Estimates, from a fitted model

Columns: ML-estimated thermal conductivity [W/(cm K)]; ML-estimated heat of formation [eV/atom]; ML-estimated bulk modulus [GPa]; ML-estimated highest phonon frequency [meV]
Rb<sub>0.71</sub>Cs<sub>0.29</sub>Cl | 0.0110 -2.3 16.7 16.2
Bi<sub>2</sub>Rh<sub>0.9</sub>Pt<sub>0.1</sub> [P-1, #2] | 0.059 -0.18 88 23.6
Sc0.01Al0.99N | 0.73 -1.6 207 93.2
CsPb2I5 | 0.00313 -0.9 10.5 14.4
Cd<sub>0.91</sub>Be<sub>0.09</sub>Te | 0.0202 -0.49 43.3 42.1
KCaF<sub>3</sub> | 0.0444 -3.7 50 46.6
NaYTe<sub>2</sub>O<sub>8</sub> | 0.0277 -1.9 106 98.7
Si<sub>8</sub>H<sub>2</sub>O<sub>17</sub> | 0.0410 -2.9 62 241